Estimates from a network trained on simulations (not calculations).

At the ML-r2SCAN+rVV10 level, ScCuS2 (P3m1) (T = 300 K) shows an isotopically pure κ_ph of 5 W/m·K.

At the ML-r2SCAN+rVV10 level, Ag15Te4As16Au5 (P-6m2) shows an estimated band-gap energy of 0.0 eV.